triclinic BaCuAs2O7 in P-1, Fe on the Cu site, under the most favorable growth conditions for the defect by ML-r2SCAN with HSE06 band edges (remark: further charges may be stable) => formation energy with the Fermi level at midgap 0.8 eV
CoSi contact on 4H-SiC(0001) by ML-r2SCAN with HSE06 band edges (remark: this method failed a lab check) => barrier height ΦBn 1.4 eV
monoclinic LaRbI2 in P21/c by ML-GW (G0W0@r2SCAN) => predicted Eg 1.1 eV
CaPdZn2Ga2 in P-3m1 by ML-DFT-r2SCAN => plasma frequency 5.9 eV
trigonal Sc3Ga5TiO14 in P321 by ML-DFT-r2SCAN => predicted Eg 3.6 eV
cubic Al15In9Co25Sb3P in F-43m by ML-DFT-r2SCAN => shear modulus 82 GPa
orthorhombic Li3PO3 in Cmcm by ML-DFT-r2SCAN => mh* 1.7 m_0
amorphous Al73Ca15In12 oxide by ML-r2SCAN with HSE06's shift (remark: a learned potential made the glass; this method failed a lab check) => predicted Tauc optical gap 4.4 eV
SnSe(010) (Cmcm) covered by tetragonal MoO2(101) by ML-r2SCAN+rVV10 (remark: this method failed a lab check) => W_sep 0.7 J/m2
Cs3BP2 in P21/c, C on P's site by ML-DFT-HSE06 (remark: further charges may be stable) => (0/-) charge transition level above the VBM 1.3 eV
monoclinic Mg2PtO4 in P2/c by ML-DFT-r2SCAN => average LTC at room temperature excluding isotope scattering, from r2SCAN Boltzmann transport calculations 23 W/(m K)
rhombohedral MgFeAlTe4 in R32, I on the Te site by ML-DFT-HSE06 (remark: further charges may be stable) => (+/0) charge transition level above the VBM 1.1 eV
CY electrode on a-Al2O3 by ML-DFT-r2SCAN (remark: a learned potential made the glass) => ideal work of separation with unrelaxed surfaces 2.9 J/m2
single-layer HfSe2 on an Al(110) electrode by ML-r2SCAN+rVV10 => work of separation without relaxation 0.6 J/m2
(HfO2)0.889(P2O5)0.111 glass by ML-r2SCAN+rVV10 (remark: a learned potential made the glass) => density ρ 7.8 g/cc
tetragonal RuRh3 in I4/mmm, (112) slab by ML-DFT-r2SCAN => electron work function 5.1 eV
Sr2B10O17 in P-1 by ML-DFT-r2SCAN => optical dielectric constant 2.6
HfCu electrode on a-SiO2 by ML-DFT-r2SCAN (remark: a learned potential made the glass) => ideal work of separation with unrelaxed surfaces 2.1 J/m2
orthorhombic PbSc2O4 in Ama2, (111) slab by ML-DFT-r2SCAN => specific surface energy 0.9 J/m2
single-layer SnSe2 on a Pd(110) electrode by ML-r2SCAN+rVV10 with HSE06 band edges (remark: this method failed a lab check) => barrier height ΦBn 0.2 eV
Ge19Te14Se67 glass by ML-DFT-r2SCAN (remark: a learned potential made the glass) => static relative permittivity εr 10
monolayer SnS2 on NbSe2 by ML-r2SCAN+rVV10 => work of separation without relaxation 0.2 J/m2
monoclinic ZnWO4(010) contacted by orthorhombic ScSi(001) by ML-r2SCAN+rVV10 with HSE06 band edges (remark: this method failed a lab check) => barrier height ΦBn 0.2 eV
Mn2SiO5 in P-1, (001) surface, from the bulk band edges by ML-r2SCAN+U => E_vac − E_VBM 6.7 eV
monoclinic Ba3ZrSnO6 in P21 by ML-DFT-r2SCAN => optical dielectric constant 4.6
rhombohedral AlF3(11-20) contacted by orthorhombic Y4C5(110) by ML-r2SCAN+rVV10 with HSE06 band edges (remark: this method failed a lab check) => barrier height ΦBn 2.4 eV
Na2CrF5 in C2/c by ML-DFT-HSE06 => predicted Eg 5.4 eV
Y18Ge32Se50 glass by ML-r2SCAN+D3 (remark: a learned potential made the glass) => formation energy E_f -0.7 eV per atom
Si0.57Mg0.43O1.01N0.373 glass by ML-DFT-r2SCAN (remark: a learned potential made the glass) => formation energy E_f -2.4 eV per atom
tetragonal Li2PrGaO4 in I-42m, (102) slab by ML-DFT-r2SCAN (remark: 4f levels left out) => E_vac − E_VBM 5.3 eV
In0.5625Al0.1875Ga0.25As0.625P0.375/InAs0.25P0.75 interface (substrate: GaSb(110)) by ML-HSE06 + spin-orbit coupling (remark: this method failed a lab check) => VBO (In0.5625Al0.1875Ga0.25As0.625P0.375 − InAs0.25P0.75) 0.1 eV
hexagonal InGaTe3 in P61, (11-20) slab by ML-DFT-r2SCAN => E_vac − E_VBM 5.4 eV